Crystal, Symmetry, System, Functional, Remark, Result
(10-2)-oriented Na2InSbS6 surface, "P21/c, No. 14", -, ML-r2SCAN, -, ionization potential 5.29 eV
AlN(11-20) (P63mc)/Y2O3(01-11) (P-3m1) heterostructure, -, -, ML-r2SCAN+rVV10 with HSE06 band edges, -, valence offset (film less substrate) 0.90 eV
Pd(001)/TiSi(001), -, -, ML-r2SCAN+rVV10, this method failed a lab check, work of separation 4.51 J/m²
ZnRh3Mo, "Pm-3m, No. 221", "neutral vacant zinc site, μ_Zn at the Zn-rich limit", ML-r2SCAN, -, formation energy 2.24 eV
a-Zr0.9Sn0.1O2 on SiGe3, -, -, ML-r2SCAN with hybrid band edges, a learned potential made the glass; this method failed a lab check, electron barrier 1.62 eV
(10-10)-oriented Nb2AlC surface, "P63/mmc, No. 194", -, an ML model of the study of adsorption in HSE06 (starting from r2SCAN's structures), -, adsorption energy of O by HSE06 -2.11 eV
CaFePb(PO4)3, "R3c, No. 161", -, ML-r2SCAN+U, -, hole mass 2.32 m_e
Al5Ag4, "P63/mcm, No. 193", -, ML-r2SCAN, -, predicted band gap 0.00 eV
Lu4Cu9Ru3O23, R-3, (21-31) surface, ML-r2SCAN, -, work function 5.60 eV
ordered Ga0.75Al0.25N, "Pm, No. 6", -, ML-r2SCAN, -, mean linear thermal expansion at 300 K 3.7 ppm/K
(100)-oriented ordered CdSnAs1.5P0.5 surface, "C2, No. 5", from the bulk band edges, ML-HSE06, -, ionization potential 5.27 eV
PtSiSb, Pbca, Sn on Sb's site, ML-HSE06, further charges may be stable, transition level above valence band (0/-1) 0.00 eV
amorphous Bi0.59Nb0.32Ti0.09O1.86, -, -, ML-r2SCAN, a learned potential made the glass, static dielectric constant 29.2
(001)-oriented Si6As surface, "P-1, No. 2", -, an ML model of the study of adsorption in HSE06+D4 (starting from r2SCAN's structures), -, adsorption energy of N by HSE06+D4 -0.34 eV
V5Si3/BeTe(001) interface, -, -, ML-r2SCAN, -, interface energy 1.85 J/m²
AuFeAl4, "Pmma, No. 51", -, ML-r2SCAN, -, plasma frequency 3.23 eV
Pmn21 Cu2ZnSiS4(010) on Fm-3m DyH2(110), -, -, ML-r2SCAN+rVV10, this method failed a lab check, work of separation 1.27 J/m²
TaGe2/GaAs(100) interface, -, -, ML-r2SCAN with HSE06 band edges, this method failed a lab check, electron barrier 0.66 eV
Be2HfZrTe2, P21/m, -, ML-r2SCAN+rVV10, without LO-TO splitting, highest zone-center phonon frequency 567 cm⁻¹
Cs2ZnIn4Ag2As2Se6, "Cmm2, No. 35", -, ML-r2SCAN+rVV10, -, formation energy -0.71 eV per atom
NaPF6, R-3, -, ML-G0W0 with spin-orbit coupling, -, predicted band gap 11.26 eV
Mg6Ti3InGe2Rh12, "P6/mmm, No. 191", -, ML-r2SCAN, -, bulk modulus 164 GPa
(112)-oriented Sc6SbS4 surface, "Cmcm, No. 63", -, ML-RPBE, -, adsorption energy of H by RPBE -0.94 eV
Be3SnF2, "Cmcm, No. 63", -, ML-r2SCAN, -, static dielectric constant 12.0